Estimates for ideal, clean interfaces

crystal & theory & remark & result \\
\hline
VRh3(110)/cubic La(110) & surrogate r2SCAN+rVV10 & - & ideal work of separation (W_sep) 4.44 J/m^2 \\
Im-3m W(111) on R-3m La2GeI2(0001) & surrogate r2SCAN+rVV10 & this method failed a lab check: work of separation & ideal work of separation (W_sep) 0.78 J/m^2 \\
rutile-type MgF2(110) covered by Bi(0001) & surrogate r2SCAN+rVV10 & this method failed a lab check: a work of adhesion's change between two substrates & separation work 0.25 J/m^2 \\
MoSi2(101)/CoSi2(111) & surrogate r2SCAN+rVV10 & - & ideal work of separation (W_sep) 2.83 J/m^2 \\
rock salt-type CaO(001) covered by Be(0001) & surrogate r2SCAN+rVV10 & this method failed a lab check: a work of adhesion's change between two substrates & separation work 0.68 J/m^2 \\
YGa2(0001)/Ag5SbS4(110) & surrogate r2SCAN+rVV10 & this method failed a lab check: work of separation & ideal work of separation (W_sep) 2.47 J/m^2 \\
Si(100)/SnS(100) & surrogate r2SCAN+rVV10 & - & ideal work of separation (W_sep) 0.84 J/m^2 \\
BaAg2(011)/MgSiAs2(101) & surrogate r2SCAN+rVV10 & this method failed a lab check: work of separation & ideal work of separation (W_sep) 1.13 J/m^2 \\
MnGa(001)/PtGe(001) & surrogate r2SCAN+rVV10 & - & ideal work of separation (W_sep) 2.94 J/m^2 \\
Pm-3m BaNbO3(100) on P63/mmc WSe2(0001) & surrogate r2SCAN+rVV10 & this method failed a lab check: work of separation & ideal work of separation (W_sep) 1.05 J/m^2 \\
Pd(110)/RaF2(111) & surrogate r2SCAN+rVV10 & this method failed a lab check: work of separation & ideal work of separation (W_sep) 1.51 J/m^2 \\
P-31m Ta2N(0001) on R-3c PrAlO3(0001) & surrogate r2SCAN+rVV10 & this method failed a lab check: work of separation & ideal work of separation (W_sep) 2.24 J/m^2 \\
P63/mmc AuSn(0001) on Fm-3m HgPo(100) & surrogate r2SCAN+rVV10 & - & ideal work of separation (W_sep) 1.45 J/m^2 \\
ScNi2(111)/body-centered cubic W(110) & surrogate r2SCAN+rVV10 & - & ideal work of separation (W_sep) 4.98 J/m^2 \\
Pt3Si(10-1)/La2Si2O7(011) & surrogate r2SCAN+rVV10 & this method failed a lab check: work of separation & ideal work of separation (W_sep) 0.96 J/m^2 \\
ThS2(100)/GaAs(110) & surrogate r2SCAN+rVV10 & - & ideal work of separation (W_sep) 0.64 J/m^2 \\
body-centered cubic W(110)/MoSi2(001) & surrogate r2SCAN+rVV10 & - & ideal work of separation (W_sep) 4.74 J/m^2 \\
TaSi2(10-11)/Rh2P(111) & surrogate r2SCAN+rVV10 & - & ideal work of separation (W_sep) 3.15 J/m^2 \\
TiH2(112)/Sn(110) & surrogate r2SCAN+rVV10 & - & ideal work of separation (W_sep) 1.62 J/m^2 \\
Fm-3m Rh(111) on Pnma ZrGe(001) & surrogate r2SCAN+rVV10 & - & ideal work of separation (W_sep) 3.78 J/m^2 \\
Pm-3m ZrRh3(111) on Fd-3m LaRh2(111) & surrogate r2SCAN+rVV10 & - & ideal work of separation (W_sep) 3.69 J/m^2 \\
ScRh3(111)/Ge(111) & surrogate r2SCAN+rVV10 & this method failed a lab check: work of separation & ideal work of separation (W_sep) 2.82 J/m^2 \\
Pt3Si(10-1)/Si3Ge(112) [diamond structure (110)] & surrogate r2SCAN+rVV10 & this method failed a lab check: work of separation & ideal work of separation (W_sep) 3.12 J/m^2 \\
Ga4GeO8(20-1)/SiC(110) (F-43m) & surrogate r2SCAN+rVV10 & - & ideal work of separation (W_sep) 1.56 J/m^2 \\
SrZnF4(001)/Gd3NbO7(010) & surrogate r2SCAN+rVV10 & - & ideal work of separation (W_sep) 1.43 J/m^2 \\
Pmmn TaNi3(010) on P-6m2 LiPd(10-10) & surrogate r2SCAN+rVV10 & - & ideal work of separation (W_sep) 3.82 J/m^2 \\
Pm-3m RuAl(110) on Pc Ag2ZnSiS4(010) & surrogate r2SCAN+rVV10 & this method failed a lab check: work of separation & ideal work of separation (W_sep) 1.56 J/m^2 \\
WB(112)/V(100) & surrogate r2SCAN+rVV10 & - & ideal work of separation (W_sep) 5.32 J/m^2 \\
ScGe2(021)/β-Co(110) & surrogate r2SCAN+rVV10 & - & ideal work of separation (W_sep) 3.46 J/m^2 \\
P-4m2 CdZnTe2(100) [zincblende (110)] on P4/nmm LaCuOSe(100) & surrogate r2SCAN+rVV10 & - & ideal work of separation (W_sep) 0.52 J/m^2 \\
P-43m Cu3TaSe4(100) on P4/nmm Ba2OTe(001) & surrogate r2SCAN+rVV10 & - & ideal work of separation (W_sep) 0.72 J/m^2 \\
TiAl(001)/CuS(0001) & surrogate r2SCAN+rVV10 & - & ideal work of separation (W_sep) 5.17 J/m^2 \\